Estimates from a network trained on simulations for possibly hypothetical materials (not simulated directly)

At the ML-r²SCAN+rVV10 level, amorphous H61Al18N17C4 at 1.897 g/cm³ (remark: a learned potential made the glass) shows a Young's modulus of 82 GPa.
According to ML-r²SCAN and HSE06, triclinic PbCuAsO4 [P-1, triclinic] has a static permittivity of 11.7.
At the ML-r²SCAN+rVV10 with HSE06 band edges level, a cubic InSb(100)/tetragonal MnF2(100) stack, coincidence cell 2 shows a valence offset (film less substrate) of 2.71 eV.
According to ML-DFT-r2SCAN, the (10-1) surface of Sr(IO3)2 [P-1] (from the bulk band edges) has an ionization energy of 6.88 eV.
At the ML-DFT-r2SCAN level, Ca12Al7Zn15Pt28Au2 [P3m1] shows a plasma frequency of 3.36 eV.
At the ML-r²SCAN+rVV10 level, amorphous Ti0.83Hf0.17O2 (remark: a learned potential made the glass) shows a Young's modulus of 129 GPa.
According to ML-r²SCAN+rVV10, rhombohedral BiMgSe2 [R-3m, rhombohedral] has a bulk modulus of 58 GPa.
At the ML-r²SCAN+rVV10 level, the neutral tellurium vacancy in tetragonal Ca2YAgTe4 [I4/mmm, tetragonal] (Te-rich) shows a defect formation energy of 2.86 eV.
At the ML-DFT-r2SCAN level, orthorhombic ordered Rb0.5Na0.5GdSe2 [Cmcm, orthorhombic] shows a bulk modulus of 38.3 GPa.
According to ML-DFT-r2SCAN, monoclinic BaGeS3 [P21/c, monoclinic] has a bulk modulus of 29.4 GPa.
According to ML-DFT-r2SCAN, amorphous La56Sb44 oxide (remark: a learned potential made the glass) has a formation energy of -2.76 eV/atom.
At the ML-r²SCAN+rVV10 level, the orthorhombic Pb2Nb2O7 (010) surface [Ima2, orthorhombic] shows a surface energy of 0.93 J/m2.
At the ML-DFT-HSE06 level, Tl4PbTeBr8 [Cmcm] shows an estimated band gap of 2.24 eV.
At the ML-DFT-r2SCAN level, RhBi on CdTe(110) shows an interface energy of 0.47 J/m².
According to ML-DFT-r2SCAN, tetragonal Y3Cu2Al [P4/mmm, tetragonal] has an estimated band gap of 0.00 eV.
According to ML-r²SCAN+rVV10, the cubic BaF2(111)/trigonal La2O2Se(0001) interface (remark: this method failed a lab check) has a work of separation of 0.92 J/m².